Estimates, from a fitted model

Columns: ML-estimated volume per atom [Å³]; ML-estimated formation enthalpy [eV/atom]; ML-estimated thermal conductivity [W/(m K)]; ML-estimated melting temperature [K]; ML-estimated Debye θ [kelvins]
Tl2CdSnSe4, 28 -0.49 0.488 948 145
Se2O5F2, 15.1 -0.92 2.09 306 211
Yb2InSn2, 26 -0.65 13.9 1171 178
SrTa2Mn3H8O13, 10.0 -2.03 1.41 1075 415
CCs3SeO2Cl3, 30 -1.70 0.450 612 125
Ca3Zn2V2H4CO14, 10.9 -2.19 1.46 1066 421
Sr2CaCu1.84Ni0.16Bi2O8, 14.5 -1.97 1.69 1454 312
K3Ag21Te16, 26 -0.23 1.54 975 130